Machine-learning estimates, not calculations

- GaSb-I, 1NN complex of substitutional Na on the Ga site with an extra N atom between lattice sites: ML-predicted HSE06 (remark: shallow levels aren't counted) thermodynamic 0/-1 level above the valence band 0.04 eV
- wurtzite AlN, In_Al-H_i complex: ML-predicted HSE06 (remark: shallow levels aren't counted) location of ε(+1/-1) above the valence band edge 3.22 eV
- Hf0.5Zr0.5O2 in hafnia's polar orthorhombic form, with Hf and Zr in alternate (001) planes, Hf interstitial beside substitutional La on the Zr sublattice: ML-estimated HSE06 (remark: shallow levels aren't counted) ε(+3/+1) referenced to the valence band edge 3.95 eV
- θ-Al2O3, Co at an interstitial site and N at an interstitial site side by side: surrogate HSE06 (remark: shallow levels aren't counted) location of ε(+4/+3) above the valence band edge 0.05 eV
- bixbyite In2O3 (space group Ia-3), N_O substitution beside Be at an In site: surrogate HSE06 (remark: shallow levels aren't counted) location of ε(+3/+2) above the valence band edge 1.22 eV
- bulk 2H-WSe2, extra Li atom between lattice sites and a single F atom replacing Se side by side: estimated HSE06 (remark: shallow levels aren't counted) +2/+1 level relative to the VBM 0.44 eV
- α-quartz SiO2, B on Si's site next to Cu on Si's site: estimated HSE06 (remark: shallow levels aren't counted) 0/-1 thermodynamic level (from VBM) 1.59 eV
- cassiterite (SnO2), nearest-neighbour pair of the Li interstitial and Zn occupying one Sn site: ML-estimated HSE06 (remark: shallow levels aren't counted) ε(0/-1) − E_V 0.82 eV
- monoclinic ZrO2 (space group P21/c), F interstitial as a nearest neighbour of substitutional As on the Zr site: ML-estimated HSE06 (remark: shallow levels aren't counted) 0/-2 ionization level above the VBM 3.35 eV
- zinc-blende GaAs, Mo at a site normally held by Ga directly beside an interstitial Ni atom: ML-predicted HSE06 (remark: shallow levels aren't counted) ε(+2/+1) − E_V 0.14 eV
- bixbyite Sc2O3, 1NN complex of substitutional Sn on the Sc site with Ga substituting for Sc: ML-estimated HSE06 (remark: shallow levels aren't counted) E(+2/+1) − E_VBM 0.21 eV
- wurtzite ZnO, Cu on the Zn site paired with a Ge_Zn substitution: ML-predicted HSE06 (remark: shallow levels aren't counted) thermodynamic charge transition level (+2/+1) from the valence band 1.89 eV